Estimates, from a fitted model

For each compound: ML-estimated compression modulus [GPa]; ML-estimated thermal conductivity κ [W/(cm K)]; ML-estimated volume per atom [Å³]; ML-estimated melting temperature T_m [K]; ML-estimated θ_D [kelvin]
Cr₂GeO₄ is 133, 0.0361, 11.1, 1700, 496
Nb₂O₈W is 115, 0.0261, 13.8, 1600, 402
Al1.9B3Ga0.1HO8 (Pnma) is 136, 0.055, 8.7, 1200, 801
Mg₂O₄Te is 72, 0.0257, 13.2, 1500, 417
NiPdPt is 219, 0.76, 13.6, 1600, 303
Ca₁.₀₁Fe₀.₀₁Si₀.₉₃₁Sn₁.₀₁Ge₀.₀₄₉O₅ is 121, 0.0314, 12.2, 1800, 508
C₈Ca₁₁Mn₃ is 63, 0.0478, 19.7, 1500, 365
Mn₄O₉P₂ is 108, 0.0292, 11.8, 1600, 491
CoEu₂MnO₆ is 170, 0.0297, 11.2, 1700, 400
Ag₃N₂O₉P₃ is 39.4, 0.0085, 13.1, 680, 233
ClSZr (Pmmn) is 30.5, 0.076, 23, 1300, 244
CoCrPt is 206, 0.216, 13.0, 1700, 382
Ca₀.₉₆Fe₀.₀₄Se is 53, 0.055, 26, 2200, 315
In0.539Nb3S0.04Te3.96 is 74, 0.0149, 25, 1600, 210
Al₂CoO₆Ti is 190, 0.0384, 9.6, 1800, 710
Ta₀.₅₁AgNb₀.₄₉O₃ is 154, 0.0195, 12.2, 1600, 363
BrCrO₃Rb is 15.7, 0.0131, 21, 670, 179
K₄Mo₅O₁₇ is 26.6, 0.0228, 16.3, 900, 255
K₁.₆Na₀.₄MgC₂O₆ is 55, 0.0210, 12.2, 1000, 455
Ga₄Mn₂MoS₁₀ is 46.4, 0.0279, 21, 1300, 289
CaMnGeO5 (P21/c) is 123, 0.0398, 11.7, 1600, 529
Li₄Cu₀.₈₄Ni₀.₁₆TeO₆ is 93, 0.0296, 9.4, 1300, 525
Gd12Sb2Se2O27 is 135, 0.0132, 13.9, 1900, 384
Fe₁₂S is 150, 0.179, 12.1, 1600, 418
Ti2BSi is 163, 0.381, 13.0, 2200, 710
Er0.1Tm0.9TaO4 is 168, 0.0251, 12.1, 2200, 402
Cr₄SSc₅ (Immm) is 88, 0.057, 18.1, 1600, 360
Ca₂GdO₆Ta is 149, 0.0233, 13.3, 2500, 456
ZrTiNbO is 165, 0.190, 15.2, 1900, 381
CoLaSi₃ is 109, 0.208, 16.9, 1600, 456
LaAl₀.₃₁Ni₄.₆₉ is 137, 0.235, 14.5, 1600, 370
Cu₀.₂₅Pd₀.₇₅F₂ is 79, 0.0349, 13.0, 1100, 268